Estimates, from a fitted model

For each compound: ML-estimated modulus of compression [GPa]; ML-estimated thermal conductivity λ [W/(m K)]
Mg2SnF6 63 2.77
Al2Te2Se 31.2 2.03
YbSiPt3 173 11.5
Nb2C [P-3m1] 229 42.9
Na8Co5As4H4O18 52 1.73
NbAsO4 57 2.01
BaCu3Ti4O12 177 2.91